Learned estimates of DFT results for known or invented materials

According to ML-r2SCAN+rVV10, InAsSe (P21/m) has a predicted VBM–CBM gap of 0.0 eV.
At the ML-r2SCAN with HSE06 band edges level, a Ge-site vacancy in lithium strontium germanate (I-42m) (at the defect's most favorable μ limit) (remark: further charges may be stable) shows an E_form (E_F at midgap) of 4.9 eV.
At the ML-r2SCAN with hybrid band edges level, amorphous P0.9Y0.1O2.4/SiGe (remark: a learned potential made the glass; this method failed a lab check) shows a conduction band offset (CBO, P0.9Y0.1O2.4 minus SiGe) of 4.2 eV.
At the ML-HSE06+SOC level, Al0.125In0.875Sb/InP on In0.5625Ga0.4375As(001) (remark: this method failed a lab check) shows a conduction band lineup (InP measured from Al0.125In0.875Sb) of -0.2 eV.